Answer: the room-temperature ML-estimated band gap E_g of Ag₃SBr₀.₆₅I₀.₃₅ is 1.0 eV. The ML-estimated band gap energy of Ni₀.₉₈Nb₀.₀₂O is 3.35 eV. The ML-estimated band-gap energy of Sn₀.₉₄₇₁Ba₀.₀₄₉₉S has a value of 0.52 electron-volts. Under ambient conditions, CeAl₀.₁Sc₀.₉O₃ (Pnma) has an ML-estimated band gap of 3.41 eV.